Compound & Space group & Functional & Static dielectric constant ε_0 \\
\hline
GdV3O6 & P2_12_12_1, #19 & ML-r2SCANh & 16.2 \\
ZnGa2SnP4 & Pmn2_1, #31 & ML-r2SCAN and HSE06 & 11.3 \\
BaC4O4 & I4_1/amd, #141 & ML-r²SCAN & 6.6 \\
CaZnSnO4 & P1 & ML-r²SCAN & 11.2 \\
V4Co3Mo2O19 & Cm, #8 & ML-PBEsol+U & 11.9 \\
Lu4In4GaAl7O24 & I4_1/a, #88 & ML-HSE & 17.6 \\
La4Cu2O7 & P2_1/c, #14 & ML-r²SCAN & 23.9 \\
Mg(IO3)2·2H2O & P21/c & ML-r2SCAN and r2SCAN+rVV10 & 7.4 \\
K6Na2SnAs4 & P-1, #2 & ML-r2SCAN and r2SCAN+rVV10 & 11.4 \\
NiGa2O4 & Fd-3m, #227 & ML-r2SCAN+U, with HSE06's ε∞ & 10.3 \\
Na2CoMnO4 & Pmn2_1, #31 & ML-r2SCAN+U, with HSE06's ε∞ & 7.2 \\
Ba2Mg2Zn4InTe11As & Pnma & ML-r2SCAN and r2SCAN+rVV10 & 16.4 \\
BiPO4 & I41/amd & ML-r²SCAN & 29.5 \\
GeAs4SiO7(BO3)2 & P1, #1 & ML-HSE & 4.66 \\
Mg4PtO6 & R-3c & ML-r²SCAN & 12.7 \\
Li4RaBi2 & R-3m, #166 & ML-r2SCAN and r2SCAN+rVV10 & 17.5 \\
BeSiSb2 & I-42d, #122 & ML-r2SCAN and r2SCAN+rVV10 & 12.4 \\
Sr2SnAs2 & P2_1/c, #14 & ML-r2SCAN and r2SCAN+rVV10 & 16.8 \\
Zn4Si3SnSb4P4 & P-1 & ML-r2SCANh & 13.3 \\
modified ludwigite-type Mg2Al2O5 & - & ML-r2SCAN, with HSE06's ε∞ & 9.3 \\
Ca2WMoO8 & I-4, #82 & ML-r²SCAN & 11.4 \\
SrHfSnS5 & P2_1/m, #11 & ML-r2SCAN and r2SCAN+rVV10 & 19.5 \\
Mo2O3F & Pnma, #62 & ML-r2SCAN+U and HSE06 & 12.9 \\
Gd2SrZrO6 & P2_1/c, #14 & ML-HSE & 28.5 \\
Na5NbS5 & C2/c, #15 & ML-r²SCAN & 8.6 \\
NaAs & P2_1/c, #14 & ML-r²SCAN & 13.8 \\
MnSnO3 & R-3, #148 & ML-r²SCAN & 12.5 \\
Ba7Sr13CeO22 & P2_1, #4 & ML-r²SCAN & 23.2 \\
NaAlTeS & Cc, #9 & ML-HSE & 7.7 \\
TiNbWO5N & Cc, #9 & ML-r2SCANh & 31.0 \\
Fe2SbCl6 & Pc, #7 & ML-r2SCAN+U+rVV10 and HSE06 & 8.9 \\
C12H10Cl2MgN2O4 & P-1, #2 & ML-r2SCAN and r2SCAN+rVV10 & 4.31 \\